Estimated by a model fitted to DFT

1. wurtzite gallium nitride, complex formed by a Mo atom occupying a Ga lattice site and a Ni atom occupying a Ga lattice site: ML-HSE06 binding energy (positive if they attract) (Mo_Ga(0) + Ni_Ga(-1) → Mo_Ga–Ni_Ga(-1)) 0.17 eV
2. m-zirconia, complex formed by a Cu atom occupying a Zr lattice site and an O interstitial: ML-predicted HSE06 (remark: shallow levels aren't counted) transition level below conduction band (+2/+1) 4.68 eV
3. monoclinic hafnium oxide (#14), complex formed by a Ca atom occupying a Hf lattice site and a Re atom occupying a Hf lattice site: ML-predicted HSE06 binding energy (positive if they attract) (Ca_Hf(-2) + Re_Hf(+1) → Ca_Hf–Re_Hf(-1)) 0.65 eV
4. beta-silicon nitride (#176), complex formed by a Si-on-N antisite defect and a Sn atom occupying a Si lattice site: ML-estimated HSE06 binding energy (positive if they attract) (Si_N(-1) + Sn_Si(-2) → Si_N–Sn_Si(-3)) 0.51 eV
5. monoclinic HZO (#7), complex formed by a Sr atom occupying a Hf lattice site and a C interstitial, ordered mixed crystal: ML-estimated HSE06 binding energy (positive if they attract) (Fermi level at the conduction band's bottom) -0.14 eV
6. wurtzite ZnO (P63mc), Cu on Zn's site next to Mo on Zn's site: ML-predicted HSE06 (remark: shallow levels aren't counted) transition level above valence band (+3/+2) 0.84 eV
7. ceria (CeO$_2$) (#225), complex formed by a N atom occupying an O lattice site and a Fe interstitial: surrogate HSE06 binding energy (positive if they attract) (N_O(-1) + Fe_i(+1) → N_O–Fe_i(0)) 0.66 eV
8. α-quartz silica, complex formed by a B atom occupying a Si lattice site and a Be atom occupying a Si lattice site: ML-estimated HSE06 binding energy (positive if they attract) (between neutral defects) 1.76 eV
9. 2H-tungsten diselenide, complex formed by an Al atom occupying a W lattice site and a Hf atom occupying a W lattice site: ML-HSE06 binding energy (positive if they attract) (Al_W(-1) + Hf_W(-2) → Al_W–Hf_W(-3)) -0.52 eV
10. 4H-silicon carbide, complex formed by an As atom occupying a C lattice site and an O atom occupying a C lattice site: ML-estimated HSE06 binding energy (positive if they attract) (As_C(+1) + O_C(+2) → As_C–O_C(+3)) -0.77 eV
11. anatase titanium dioxide (#141), complex formed by a H interstitial and a Mn interstitial: ML-predicted HSE06 binding energy (positive if they attract) (H_i(+1) + Mn_i(0) → H_i–Mn_i(+1)) 0.15 eV
12. corundum (alumina), complex formed by a Fe atom occupying an Al lattice site and a Fe interstitial: ML-HSE06 binding energy (positive if they attract) (between neutral defects) 2.12 eV